GaB₇O₁₂ in R3̄, No. 148, (011̄2) slab, from the bulk band edges
functional: ML-r2SCAN meta-GGA
ionization potential: 8.84 eV

Li2MnAsSeS in Cc, (021) surface, from the bulk band edges
functional: ML-HSE06 hybrid DFT
ionization potential: 5.41 eV